According to ML-r2SCAN+rVV10 with HSE06 band edges, CdTe (110)/AgInSe2 (101) has a ΔEv (film relative to the substrate) of 0.2 eV. According to ML-r2SCAN+rVV10 with HSE06 band edges, PrAlO3 (11-20)/CuAlSe2 (103) (remark: 4f levels left out) has a ΔEv (film relative to the substrate) of -3.1 eV.